Every entry in this file is a machine-learned estimate of what the listed functional would return, not a calculated or measured result. Some random noise has been added.

Here the best-site segregation energy for an interstitial tungsten atom at the junction of PtGa2 (fluorite type) and Si (111) (remark: an idealized interface) is given by surrogate r2SCAN as about -2.49 eV.
The value we adopt for the surrogate r2SCAN interface segregation energy (lowest-energy interface site minus semiconductor bulk site) of gallium at a site normally held by Ge at the Sr5Ge3 (relaxed from COD 8101451)/Ge (110) interface (remark: an idealized interface) is -0.7 eV.
The table lists the surrogate r2SCAN solute segregation energy (energy with the dopant at its preferred interface site less that with it in the semiconductor) for zinc substituting for Ge at the junction of TaAl3 and Ge (110) (remark: an idealized interface) as about -0.79 eV.
Here the segregation energy (minimum dopant energy over interface sites minus its energy within the semiconductor) for beryllium substituting for Ge at the junction of Ru and Ge (001) (remark: an idealized interface) is given by surrogate r2SCAN as about -1.3 eV.
For an extra sodium atom between lattice sites at the TaSi2 (CrSi2 type)/Ge (110) interface (remark: an idealized interface), surrogate r2SCAN gives the interfacial segregation energy as -1.5 eV.
For a single gallium atom replacing Ge at the junction of Au and Ge (001) (remark: an idealized interface), surrogate r2SCAN gives the energy of segregation (dopant at the optimal interface site minus dopant in the semiconductor) as -0.2 eV.
For the interfacial segregation energy of an extra molybdenum atom between lattice sites in the interfacial region of Ca/Si (111) (remark: an idealized interface), surrogate r2SCAN yields -1.4 eV.
Property: interface segregation energy (referenced to the dopant inside the semiconductor, negative if the best interface site attracts it); system: the molybdenum interstitial at the Si (110) face beneath a layer of Sr5Ge3 (remark: an idealized interface); surrogate r2SCAN value: about -1.5 eV.
According to surrogate r2SCAN, the segregation energy (minimum dopant energy over interface sites minus its energy within the semiconductor) for a single boron atom replacing Si at the interface that Si (111) forms with VRh3 (remark: an idealized interface) equals about -0.42 eV.
For the V (bcc)/Si (110) heterointerface hosting the Cl_i defect (remark: an idealized interface), the surrogate r2SCAN minimum segregation energy (interface minus semiconductor interior, at the most favourable site) is -3.4 eV.
The table lists the surrogate r2SCAN interface segregation energy for carbon occupying one Si site at the Si (111) face beneath a layer of Ta5Si3 (relaxed from COD 1528331) (remark: an idealized interface) as about 0.10 eV.
